Estimates from a network trained on simulations (not first-principles results).

Ag2 Mn1 S4 Sn1 in I-4 by ML-r2SCAN => effective mass (holes) 1.7 m0
Ca1 O2 Tl2 in R-3m by ML-r²SCAN+rVV10 => effective mass (holes) 0.8 m0